README: all listed values are machine-learned estimates of what the stated method would give and should not be cited as calculations or measurements. Some random noise has been added.

If you need the relaxed film-substrate work of separation for Co(0001)/YOF(0001) with an amount of F equivalent to 1/3 ML between film and substrate (remark: this method failed a lab check: a work of adhesion's change between two substrates), ML-predicted r²SCAN+rVV10 gives 0.5 J m-2.
If you need the work of separation for the Sn(100)/MoO2(100) junction incorporating 0.42 ML of F (remark: not checked against measurements), ML-predicted r²SCAN gives about 0.1 J m-2.
For the (O_i + Sr_C) complex in diamond (carbon), ML-predicted HSE06 gives the binding energy of the complex (neutral defects, energy released on pairing) as 2.3 eV.
For reference, the ML-predicted r²SCAN relaxed work of adhesion for a layer of Be(0001) on a substrate of KBr(110) with 3.9 atoms of S per square nanometre sandwiched between them (remark: not checked against measurements) is about 0.13 J m-2.
With the ML-predicted HSE06 functional, the binding energy E<sub>b</sub> (> 0 is attractive) for neutral defects for a nearest-neighbor Ba<sub>Ga</sub>–Ta<sub>i</sub> pair in CuAu-type In<sub>0.5</sub>Ga<sub>0.5</sub>As (ordered alloy) works out to about 1.3 eV.
The pairing energy (energy cost of separating the pair) for neutral defects for the $\mathrm{Zr_{Ge}}$–$\mathrm{Mo_{i}}$ center in diamond-cubic germanium, according to ML-predicted HSE06, is 1.6 eV.
Next is the F_S–Al_i center in tungstenite (tungsten disulphide) (P63/mmc), where ML-predicted HSE06 puts the binding energy of the complex (energy cost of separating the pair) for neutral defects at about 0.79 eV.
In the ML-predicted HSE06 description of the dopant-decorated vacancy SnSe3V in Ge, the total complex binding energy (summed formation energies of the neutral constituents minus that of the neutral cluster) is 6.71 eV.
The ML-predicted HSE06 result for the E_b (neutral defects, energy cost of separating the pair) of a Ga–Cu defect pair (Ga_Al–Cuᵢ) in corundum (Al₂O₃) is 1.17 eV.
Applied to the niobium-sulfur pair (Nb_Al–S_O) in alpha-Al2O3, ML-predicted HSE06 gives the Eb (neutral defects, > 0 is attractive) as 0.3 eV.
Entry for a single Bi atom replacing Si at the interface between Zn and Si(111) (remark: an idealized interface): ML-predicted r²SCAN segregation energy = -1.35 eV.
Q: What is the ML-predicted HSE06 complex binding energy for neutral defects (energy cost of separating the pair) for the complex formed by an interstitial S atom and substitutional Cd on the Al site in zinc-blende aluminum arsenide (F4̄3m, No. 216)? A: 0.7 eV.
The ML-predicted r²SCAN relaxed interfacial work of separation for a layer of Cr(110) on a substrate of baddeleyite-type HfO2(111) with 0.25 ML of Mg sandwiched between them (remark: not checked against measurements) is about 0.70 J m-2.
For a system consisting of a single Mn interstitial trapped by the Al4V cluster in diamond-cubic germanium (Fd-3m, #227), the ML-predicted HSE06 sequential binding energy (energy with which the preformed neutral cluster holds one further neutral interstitial) is about 2.4 eV.
For the Au(001)/polar orthorhombic hafnia-type ZrO2(210) stack with F at a coverage of 3/4 ML between the layers (remark: not checked against measurements), the ML-predicted r²SCAN relaxed adhesion energy (work per area to split the interface, minimized over which surface keeps the impurity) is 1.2 J m-2.
For a system consisting of N on Ge's site next to Pd on Ge's site in diamond-cubic Ge (Fd-3m), the ML-predicted HSE06 binding energy (positive if they attract) (between neutral defects) is 1.2 eV.
Here the interstitial detachment energy (cost of moving the added interstitial far from the cluster, all species neutral) for a single Hf interstitial attached to a single SV defect in diamond cubic Si is given by ML-predicted HSE06 as 3.3 eV.
